Approximate values: calculated results with some random noise added.

At the approximate r2SCAN level, the 3D migration energy Em (upper bound) for diffusion of interstitial Fe in 4H-silicon carbide (doubly positive) (remark: At the highest saddle the closed shell isn't the lowest electronic state; If the spin changes on the way, to 4 unpaired electrons, the barrier in r2SCAN could be as low as 2.48 eV; If the spin changes on the way, to 4 unpaired electrons, the barrier in HSE06 could be as low as 2.27 eV; If the spin changes on the way, to 2 unpaired electrons, the barrier in r2SCAN in the smaller cell could be as low as 2.63 eV) is 3.67 eV.
The approximate r2SCAN result for the 3D migration energy Em (upper bound) of diffusion of interstitial B in rhombohedral LAO (triply positive) is about 1.69 eV.
As for diffusion of interstitial Co in ordered ferroelectric Hf0.5Zr0.5O2 (triply positive) (remark: At the highest saddle the closed shell isn't the lowest electronic state; If the spin changes on the way, to 2 unpaired electrons, the barrier in r2SCAN in the smaller cell could be as low as 3.18 eV; If the spin changes on the way, to 4 unpaired electrons, the barrier in r2SCAN could be as low as 2.86 eV; If the spin changes on the way, to 4 unpaired electrons, the barrier in HSE06 could be as low as 2.88 eV), the 3D migration energy Em (upper bound) with approximate r2SCAN comes out at 4.4 eV.
The approximate r2SCAN result for the 3D migration energy Em (upper bound) of vacancy-mediated Ge diffusion on the Si sublattice in C54 titanium disilicide is about 0.85 eV.
The entry for diffusion of interstitial S in zircon-type hafnium orthosilicate (doubly positive) records the approximate r2SCAN 3D migration energy Em (upper bound) as about 2.73 eV.
For a system consisting of Si migration by the vacancy mechanism in Al2O3 (R-3c, corundum, on Al's site, paired with a vacancy of Al, charge -2), the approximate r2SCAN 3D migration energy Em (upper bound) is about 2.31 eV.
For the 3D migration energy Em (upper bound) for diffusion of interstitial P in monoclinic hafnia (singly negative), the approximate r2SCAN value is about 2.8 eV.
The table lists the approximate r2SCAN 3D migration energy Em (upper bound) for diffusion of interstitial O in bulk 2H-molybdenum disulphide (net charge 0) as about 3.0 eV.
Density functional theory with approximate r2SCAN puts the 3D migration energy Em (upper bound) for diffusion of interstitial Ca in wurtzite aluminum nitride (doubly positive) at 2.13 eV.
What does approximate r2SCAN give for the 3D migration energy Em (upper bound) of diffusion of interstitial Mg in ordered ferroelectric Hf0.5Zr0.5O2 (doubly positive)? 3.49 eV.
With approximate r2SCAN, the 3D migration energy Em (upper bound) for diffusion of interstitial C in hcp titanium is 2.11 eV.
According to approximate r2SCAN, the upper bound on the migration barrier in the (0 0 1) plane for diffusion of interstitial H in β-gallium(III) oxide (singly positive) equals about 0.82 eV.
